1. Ca3Y4Mg2Al9 intermetallic in C2/m, no. 12: ML-DFT-r2SCAN free-carrier plasma frequency 2.55 eV